{"formula": "GeSi2As3", "sg": "Cm", "xc": "ML-DFT (r2SCAN)", "static permittivity": 10.2}
{"formula": "Ba2PtAu3Sn4", "sg": "P-4m2, tetragonal", "xc": "ML-DFT (r2SCAN)", "plasma frequency [eV]": 4.61}
{"formula": "bcc molybdenum", "case": "Al at infinite dilution", "xc": "ML-DFT (r2SCAN)", "heat of solution from its element [eV]": -0.65}
{"formula": "Mn9Ga5Al2", "sg": "P4/mmm, tetragonal", "xc": "ML-DFT (r2SCAN)", "shear modulus [GPa]": 61}
{"formula": "FeTl", "sg": "P4/mmm, tetragonal", "case": "(101) surface plane", "xc": "ML-RPBE", "adsorption energy of CO by RPBE [eV]": -1.09}
{"formula": "SrAlO(BO3)", "sg": "Ccc2, orthorhombic", "xc": "ML-r2SCAN+rVV10", "mean linear thermal expansion at 300 K [ppm/K]": 7.2}
{"formula": "GeNb2O7", "sg": "P2_1/c, monoclinic", "case": "(111) surface plane", "xc": "ML-r2SCAN+rVV10", "surface energy [J/m²]": 1.07}
{"formula": "Zn0.125Cd0.875S0.1875Se0.8125/Cd0.625Mg0.375S0.25Se0.1875Te0.5625 heterostructure (substrate: In0.25Ga0.75As(001))", "xc": "ML-HSE06 + spin-orbit coupling", "remark": "this method failed a lab check", "electron barrier from the first layer into the second [eV]": 0.64}
{"formula": "film of La5Si3 on β-Ga2O3(001)", "xc": "ML-r2SCAN with HSE06 band edges", "remark": "this method failed a lab check", "electron barrier [eV]": -0.09}
{"formula": "rhombohedral LaCuO2(01-12) deposited on cubic rubidium sulfide (111)", "xc": "ML-r2SCAN+rVV10 with HSE06 band edges", "valence offset (film less substrate) [eV]": -0.44}
{"formula": "EuAlSb2", "sg": "Cmcm, orthorhombic", "xc": "ML-r2SCAN+rVV10", "bulk modulus [GPa]": 45.2}
{"formula": "NdZrFeBiO7", "sg": "Pnma", "xc": "ML-r2SCAN+U and HSE06", "electronic permittivity": 5.74}